Q: What does ML-r2SCAN meta-GGA give for Ba11Sr11Al6Ga6O6 [I4/mcm, no. 140]?
A: The states at Fermi level is 0.349 per eV per atom.